Output of a DFT surrogate for known or invented materials (not calculations):

an ML model of a dielectric-dependent hybrid+SOC run on KNbO3–Ba0.5Ca0.5Zr0.25Hf0.75O3 heterointerface, coherently strained to (001)-oriented SrZr0.75Sn0.25O3 (remark: this method failed a lab check) finished: valence-band edge of the first layer above that of the second layer = 0.7 eV
an ML model of a dielectric-dependent hybrid+SOC run on β-In0.25Ga1.75O3/β-In0.5Ga1.5O3 on β-Al0.5Ga1.5O3(−201) (remark: this method failed a lab check) finished: valence-band edge of the first layer above that of the second layer = -0.2 eV
an ML model of a dielectric-dependent hybrid+SOC run on KTaO3–PbHfxTi1−xO3 (x = 0.75) heterointerface, coherently strained to (001)-oriented BaTiO3 (remark: this method failed a lab check) finished: valence-band edge of the first layer above that of the second layer = -1.0 eV
an ML model of a dielectric-dependent hybrid+SOC run on LaGaxSc1−xO3 (x = 0.25)–SrGeO3 heterointerface, coherently strained to (001)-oriented KTaO3 (remark: this method failed a lab check) finished: valence-band edge of the first layer above that of the second layer = -0.1 eV
an ML model of a dielectric-dependent hybrid+SOC run on β-Al0.5In0.25Ga1.25O3/β-AlIn0.25Ga0.75O3 on β-AlGaO3(−201) (remark: this method failed a lab check) finished: valence-band edge of the first layer above that of the second layer = 0.2 eV
an ML model of a dielectric-dependent hybrid+SOC run on SrSn0.5Ti0.5O3/BaZr0.5Ti0.5O3 on La0.5Bi0.5Al0.5Sc0.5O3(001) (remark: this method failed a lab check) finished: valence-band edge of the first layer above that of the second layer = -0.3 eV
an ML model of a dielectric-dependent hybrid+SOC run on β-Al1.25In0.5Ga0.25O3/β-Al0.75In0.25GaO3 on β-AlIn0.5Ga0.5O3(010) (remark: this method failed a lab check) finished: valence-band edge of the first layer above that of the second layer = -0.2 eV
an ML model of a dielectric-dependent hybrid+SOC run on SrxCa1−xHfO3 (x = 0.5)–KTaO3 heterointerface, coherently strained to (001)-oriented NaNbO3 (remark: this method failed a lab check) finished: valence-band edge of the first layer above that of the second layer = 0.0 eV